Machine-learning estimates, not calculations

* monoclinic hafnium oxide, Sn–Hf defect pair (Sn(Hf)–Hf(i)): estimated HSE binding energy (positive = bound) for (Sn(Hf)–Hf(i))^{-3} formed from Sn(Hf)^{-2} + Hf(i)^{-1} 0.87 eV